CdSnAs$_2$ (space group I$\bar{4}$2d), pair of Cd_Sn and Sn_Cd antisite defects, charge: 0 by ML-r2SCAN+rVV10 => formation energy of a pair of neighbouring anti-site defects 0.82 eV
Zr$_4$AlC$_2$S (space group P$\bar{6}$m2), pair of Al_C and C_Al antisite defects, charge: 0 by ML-DFT-r2SCAN => formation energy of a pair of neighbouring anti-site defects 3.64 eV
LaBi$_3$O$_6$ (space group P1), pair of La_Bi and Bi_La antisite defects, charge: 0 by ML-DFT-r2SCAN => formation energy of a pair of neighbouring anti-site defects -0.13 eV
Sn$_3$Al (space group Fm$\bar{3}$m), pair of Al_Sn and Sn_Al antisite defects, charge: 0 by ML-DFT-r2SCAN => formation energy of a pair of neighbouring anti-site defects 0.10 eV